Estimated by a model fitted to DFT

With ML-r2SCAN+rVV10, we obtain for Ag(111) on LaPO4(010) (monazite structure) (remark: this method failed a lab check: a work of adhesion's change between two substrates) an ideal work of separation (W<sub>sep</sub>) of 0.51 J/m2.
With ML-r2SCAN+rVV10, we obtain for P6/mmm BaAg<sub>5</sub>(10-10) on top of Cmcm HfSi<sub>2</sub>(001) a separation work of 1.85 J/m2.
Calculations on Pm-3m LaPb<sub>3</sub>(100) on top of Pm-3n Mo<sub>3</sub>Si(100) with ML-r2SCAN+rVV10 yield a separation work of 2.78 J/m2.
Calculations on AgMg(110)/N-terminated tungsten carbide-type TaN(10−12) with ML-r2SCAN+rVV10 (remark: this method has passed no lab check, and failed one on pairs that react) yield an ideal work of separation (W<sub>sep</sub>) of 2.15 J/m2.
Calculations on Fm-3m Cu(110) on top of Ibam SiS<sub>2</sub>(100) with ML-r2SCAN+rVV10 (remark: this method failed a lab check: work of separation) yield a separation work of 0.46 J/m2.
Calculations on Fd-3m LaRu2(111) on Cmc21 Si2N2O(110) with ML-r2SCAN+rVV10 (remark: this method failed a lab check: work of separation) yield a separation work of 2.72 J/m2.
With ML-r2SCAN+rVV10, we obtain for Fm-3m K<sub>2</sub>SnCl<sub>6</sub>(110) on top of Pm-3m Ca<sub>3</sub>SnO(110) a separation work of 1.38 J/m2.
Calculations on P6<sub>3</sub>/mmc TaS<sub>2</sub>(0001) on top of Fm-3m Al(110) with ML-r2SCAN+rVV10 yield a separation work of 1.56 J/m2.
Calculations on TiN(001)/ZnWO<sub>4</sub>(010) with ML-r2SCAN+rVV10 (remark: this method failed a lab check: a work of adhesion's change between two substrates) yield an ideal work of separation (W<sub>sep</sub>) of 0.93 J/m2.
Calculations on Re(0001)/YF<sub>3</sub>(111) with ML-r2SCAN+rVV10 (remark: this method failed a lab check: a work of adhesion's change between two substrates) yield an ideal work of separation (W<sub>sep</sub>) of 0.66 J/m2.
Calculations on P-3m1 Zr5Te6(11-20) on Pm-3m TmAu(100) with ML-r2SCAN+rVV10 yield a separation work of 2.06 J/m2.
With ML-r2SCAN+rVV10, we obtain for P6222 NbSi2(10-10) on Fddd Sc2Te3(001) (remark: this method failed a lab check: work of separation) a separation work of 1.35 J/m2.
Calculations on Pm-3m ZrIr3(111) on P41212 Ti5Si4(001) with ML-r2SCAN+rVV10 yield a separation work of 4.36 J/m2.
Calculations on F-43m BeSe(111)A on top of P6<sub>3</sub>/mmc BN(0001) with ML-r2SCAN+rVV10 yield a separation work of 0.36 J/m2.
Calculations on Pmmm KAuO<sub>2</sub>(011) on top of Pna2<sub>1</sub> ZnSiN<sub>2</sub>(100) with ML-r2SCAN+rVV10 yield a separation work of 1.38 J/m2.
With ML-r2SCAN+rVV10, we obtain for Fm-3m Co<sub>2</sub>MnSi(111) on top of Fm-3m Co<sub>2</sub>FeAl(111) a separation work of 6.24 J/m2.
Calculations on I4/mcm CoSn<sub>2</sub>(100) on top of I4<sub>1</sub>/amd Sn(110) with ML-r2SCAN+rVV10 yield a separation work of 1.28 J/m2.
Calculations on P6<sub>3</sub>/mmc Cd(10-11) on top of R-3c ScBO<sub>3</sub>(10-14) with ML-r2SCAN+rVV10 (remark: this method failed a lab check: work of separation) yield a separation work of 0.49 J/m2.
With ML-r2SCAN+rVV10, we obtain for Y(0001) on Ca-ended CaSnO3(010) (orthorhombic perovskite structure) (remark: this method failed a lab check: a work of adhesion's change between two substrates) an ideal work of separation (W<sub>sep</sub>) of 1.76 J/m2.
Calculations on C2/m CoGe(001) on R-3m CsICl2(01-12) with ML-r2SCAN+rVV10 (remark: this method failed a lab check: work of separation) yield a separation work of 1.29 J/m2.
With ML-r2SCAN+rVV10, we obtain for Fm-3m PbF<sub>2</sub>(110) on top of I-42d AgGaS<sub>2</sub>(101) a separation work of 0.67 J/m2.
Calculations on P213 PtAl(110) on P63/mmc Os(10-11) with ML-r2SCAN+rVV10 yield a separation work of 4.22 J/m2.
With ML-r2SCAN+rVV10, we obtain for P3<sub>1</sub>21 GaPO<sub>4</sub>(0001) on top of R-3 ZnSnF<sub>6</sub>(01-12) a separation work of 0.85 J/m2.
Calculations on Pbam Ru5Si3(010) on P6/mmm AlB2(10-11) with ML-r2SCAN+rVV10 yield a separation work of 3.52 J/m2.